Machine-learning estimates, not calculations

With ML-estimated r2SCAN+rVV10, we obtain for Fm-3m Al(110) on P4/mmm Sr2Nb5O9(001) an interfacial work of separation of 1.55 J/m².

With ML-estimated r2SCAN+rVV10, we obtain for BaAg₅(11-21) on K₃AuO(100) (remark: this method failed a lab check: work of separation) an interfacial work of separation of 0.87 J/m².

Calculations on TbTe(100) on Hf₂Si(101) with ML-estimated r2SCAN+rVV10 yield an interfacial work of separation of 1.61 J/m².

Calculations on Fm-3m AcH2(110) on I4/mcm W5Si3(110) with ML-estimated r2SCAN+rVV10 yield an interfacial work of separation of 1.68 J/m².

With ML-estimated r2SCAN+rVV10, we obtain for P63/mmc Be(10-11) on Fm-3m Co2FeAl(110) an interfacial work of separation of 4.3 J/m².

Calculations on La₃TaO₇(110) on MgBr₂(0001) with ML-estimated r2SCAN+rVV10 yield an interfacial work of separation of 0.29 J/m².

With ML-estimated r2SCAN+rVV10, we obtain for Fm-3m Yb(111) on I4/mmm Ca4P2O(110) (remark: this method failed a lab check: work of separation) an interfacial work of separation of 0.92 J/m².

Calculations on ScPt₃(111) on Tb(0001) with ML-estimated r2SCAN+rVV10 yield an interfacial work of separation of 4.02 J/m².

Calculations on LiBr(110) on rhombohedral LaAlO₃(10-14) with ML-estimated r2SCAN+rVV10 yield an interfacial work of separation of 0.83 J/m².

With ML-estimated r2SCAN+rVV10, we obtain for LaCd(110) on SrHCl(001) (remark: this method failed a lab check: work of separation) an interfacial work of separation of 0.41 J/m².

Calculations on Ta(110) on CoSi(110) with ML-estimated r2SCAN+rVV10 yield an interfacial work of separation of 4.16 J/m².

With ML-estimated r2SCAN+rVV10, we obtain for Pd₂Si(11−21) (Fe2P type) with a Cu(111) overlayer (remark: this method has passed no lab check, and failed one on pairs that react) an interfacial work of separation of 2.85 J/m².

With ML-estimated r2SCAN+rVV10, we obtain for ZrRu(110) on K₂PtS₂(011) (remark: this method failed a lab check: work of separation) an interfacial work of separation of 1.05 J/m².

With ML-estimated r2SCAN+rVV10, we obtain for Th(100) on TbMg(100) an interfacial work of separation of 2.04 J/m².

Calculations on Ni₃Sn₄(20-1) on TlBiTe₂(0001) with ML-estimated r2SCAN+rVV10 (remark: this method failed a lab check: work of separation) yield an interfacial work of separation of 0.74 J/m².

Calculations on LaP(100) on tetragonal PbTiO₃(210) with ML-estimated r2SCAN+rVV10 yield an interfacial work of separation of 1.51 J/m².